Rough figures, taken from calculations and perturbed at random.

What does approximate r²SCAN give for the segregation energy per defect of the Co Σ5(210) grain boundary with B at interstitial site 1? about -2.02 eV.
The approximate LDA (VASP, on a learned potential's structure, grain ang: 16, mesh ang: 48, relaxed ang: 10) segregation energy per defect for a Σ3(111) boundary in copper containing an interstitial oxygen impurity at site 2 is -0.29 eV.
For the B-doped Rh Σ11(113) GB (tight substitutional site), the approximate r²SCAN segregation energy per defect is 0.13 eV.
Approximate LDA (VASP, on a learned potential's structure, grain ang: 13, mesh ang: 32, relaxed ang: 8) predicts the segregation energy per defect for a Σ5 twist (100) grain boundary in Cu with S in hole 2 and S in hole 3 and C for its roomy atom and its tight atom taken out to be -0.08 eV.
The approximate HSE06 (Ansatz, on a learned potential's structure, mesh ang: 26) result for the segregation energy per defect of a Σ3(111) twin boundary in molybdenum with sulfur atoms occupying interstitial positions 1 and 3 is about -2.53 eV.
Q: What is the approximate r²SCAN segregation energy per defect for a Σ11(113) iridium grain boundary with hydrogen occupying interstice 2 and silicon replacing the host atom at the spacious site? A: about -0.6 eV.
Evaluating the segregation energy per defect for a Σ11(113) grain boundary in iridium with hydrogen occupying interstitial position 1 with approximate r2SCAN (VASP, on a learned potential's structure, cutoff ev: 450, mesh ang: 32) gives -0.83 eV.
[approximate HSE06 (Ansatz, on a learned potential's structure, mesh ang: 24)] The segregation energy per defect for a Σ3(111) boundary in molybdenum containing an interstitial sulfur impurity at site 1 is about -2.7 eV.
Estimated segregation energy per defect for a Σ3(112) grain boundary in Mo with O in hole 1 (approximate r2SCAN (Ansatz, on a learned potential's structure, mesh ang: 32)): -1.7 eV.
Based on approximate r2SCAN (VASP, on a learned potential's structure, coarse mesh), the segregation energy per defect for a Σ3 twist (110) grain boundary in Mo with C in hole 2 is estimated at about -1.1 eV.
System: the Co Σ5(210) grain boundary with B at interstitial site 1; functional: approximate r2SCAN (Ansatz); segregation energy per defect: about -2.1 eV.
Within the approximate r2SCAN (VASP, on a learned potential's structure, cutoff ev: 450, grain ang: 14, mesh ang: 32, relaxed ang: 9, semicore: True) approximation, the segregation energy per defect for a Σ11(113) grain boundary in rhodium with oxygen occupying interstitial position 1 takes the value about -1.20 eV.
We consider a Σ3(111) twin boundary in molybdenum with sulfur atoms occupying interstitial positions 1 and 3, for which the approximate r2SCAN (VASP, on a learned potential's structure, cutoff ev: 450, mesh ang: 32, semicore: True) segregation energy per defect is -2.5 eV.
For the second configuration of the Cu Σ5(310) GB with interstitial C at site 2, the segregation energy per defect expected from approximate r2SCAN (Ansatz, on a learned potential's structure, mesh ang: 32) is about -0.09 eV.
Here the segregation energy per defect for a (10-13) grain boundary in Ru with C for its roomy atom is given by approximate r2SCAN (VASP, on a learned potential's structure, cutoff ev: 450, mesh ang: 32, semicore: True) as 1.05 eV.
